# Neural-network predictions for real and hypothetical materials (not simulated directly)

| formula | symmetry | system | functional | remark | result |
|---|---|---|---|---|---|
| amorphous Al20.6Ti16.2O63.2 | - | - | ML-DFT (r2SCAN) | a learned potential made the glass | dielectric constant κ (static) 16.2 |
| PdV3Se | #221 | - | ML-DFT (r2SCAN) | - | B0 114 GPa |
| Cu2Sn2O5 | P-1 | - | ML-DFT (r2SCAN) | - | hole effective mass 5.9 m0 |
| Li2Ga13BMo | #148 | - | ML-DFT (r2SCAN) | - | B0 68 GPa |
| amorphous Mg51Si38Al11 oxide | - | - | ML-r²SCAN+rVV10 | a learned potential made the glass | mass per unit volume 2.83 g/cc |
| TiS | #109 | - | ML-hybrid DFT (HSE06) | - | predicted VBM–CBM gap 0.00 eV |
| Bi5Ba2Ra5 | #12 | - | ML-r²SCAN+rVV10 | - | plasma frequency 1.13 eV |
| Pb3Li14K2O14 | #71 | C_Pb defect, in the growth that favours it most | ML-r²SCAN with HSE06 band edges | further charges may be stable | formation energy ΔEf with the Fermi level at the center of the bandgap 2.45 eV |